Q: What does ML-r²SCAN give for titanium aluminum oxide glass (Ti$_{0.76}$Al$_{0.24}$O$_{1.88}$) (remark: a learned potential made the glass)?
A: The DC dielectric constant is 24.3.

Q: What does ML-r2SCAN+rVV10 give for CuAu(101) on VSi-ended V3Si(001) (A15 structure) (remark: this method failed a lab check)?
A: The ideal work of separation (W$_{sep}$) is 3.37 J/m^2.

Task: estimate the ML-r2SCAN+rVV10 result for Cs$_{4}$CuO$_{2}$SeTl [P4/mmm].
Answer: m$_{e}$* 0.70 m_e

Task: estimate the ML-r²SCAN result for a (001)-oriented surface of AcOSbSe$_{2}$ [P4/nmm].
Answer: E$_{vac}$ − E$_{VBM}$ 5.08 eV

Q: What does ML-r2SCAN+rVV10 give for K3CeNp2Se6 [C2/m]?
A: The m$_{e}$* is 0.66 m_e.

Task: estimate the ML-r²SCAN result for Mn2Pd8Ga3Al2Si [P4mm].
Answer: formation energy from the elements -0.65 eV/atom

Q: What does ML-r²SCAN give for Mo3Mn on amorphous HfO2 (remark: a learned potential made the glass)?
A: The unrelaxed W$_{sep}$ is 2.79 J/m^2.

Task: estimate the ML-r2SCAN+rVV10 result for a bilayer of Hg$_{3}$AsSe$_{4}$I (remark: this method failed a lab check).
Answer: interfacial work of separation 0.314 J/m^2

Task: estimate the ML-r²SCAN result for a (001)-oriented surface of Ir$_{3}$RuSc$_{4}$ [I4/mmm].
Answer: workfunction 3.53 eV

Task: estimate the ML-r2SCAN+rVV10 result for the I$\bar{4}$3m Li$_{3}$NbO$_{4}$(100)/I4$_{1}$/amd Mg$_{2}$NF(100) interface (remark: this method failed a lab check).
Answer: separation work 1.47 J/m^2

Q: What does an ML model of a dielectric-dependent hybrid with spin–orbit coupling give for the junction between BaTi₀.₇₅Ge₀.₂₅O₃ and BiGaO₃ grown on BiAl₀.₂₅Sc₀.₇₅O₃(001) (remark: this method failed a lab check)?
A: The band offset CBM(second layer) − CBM(first layer) is 0.69 eV.

Task: estimate the ML-r2SCAN+rVV10 result for the R$\bar{3}$m Pt$_{3}$Te$_{4}$(0001)/Pm$\bar{3}$m Cu$_{3}$Au(110) interface (remark: this method failed a lab check).
Answer: separation work 1.58 J/m^2

Q: What does ML-r²SCAN give for the (010) surface of Ag2HgGa2S5 [Cm] (from the bulk band edges)?
A: The E$_{vac}$ − E$_{VBM}$ is 5.64 eV.

Task: estimate the ML-r²SCAN result for a neutral C vacancy in ScUC [P3m1] (C-rich).
Answer: E$_{f}$ 2.22 eV

Task: estimate the ML-r²SCAN result for Ge in the Cu matrix (T = 500 K).
Answer: free energy of solute segregation to grain boundaries -0.39 eV

Task: estimate the ML-r²SCAN result for a (111)-oriented surface of FrNa$_{2}$Sb [Fm$\bar{3}$m].
Answer: E$_{vac}$ − E$_{VBM}$ 2.02 eV

Q: What does ML-r2SCAN+rVV10 with HSE06 band edges give for the Fm$\bar{3}$m CdF$_{2}$(110)/F$\bar{4}$3m InAs(110) interface?
A: The band offset VBM(film) − VBM(substrate) is -4.53 eV.

Task: estimate the ML-r2SCAN+rVV10 result for Ag$_{2}$O$_{8}$RbVZr$_{2}$ [I$\bar{4}$2m].
Answer: predicted E$_{gap}$ 2.21 eV

Q: What does ML-r²SCAN give for NaO$_{4}$Se [P$\bar{1}$]?
A: The hole effective mass m$_{p}$* is 13.9 m_e.

Task: estimate the ML-r²SCAN result for Pd2Ga on Si(110), with segregated In.
Answer: interfacial energy 0.46 J/m^2

Q: What does ML-r²SCAN give for As$_{2}$P$_{2}$YZr$_{3}$ [P3m1]?
A: The ħω_p is 3.26 eV.

Task: estimate the ML model of a dielectric-dependent hybrid with spin–orbit coupling result for SrZrO3/Sr0.5Pb0.5ZrO3 on La0.5Bi0.5LuO3(001) (remark: this method failed a lab check).
Answer: band offset VBM(first layer) − VBM(second layer) -1.23 eV

Task: estimate the ML-r2SCAN+rVV10 result for BiLaSe$_{6}$Sr$_{3}$ [R$\bar{3}$c].
Answer: predicted E$_{gap}$ 2.26 eV

Task: estimate the ML-r2SCAN+U result for O$_{18}$RaV$_{13}$ [Cc].
Answer: m$_{e}$* 17.3 m_e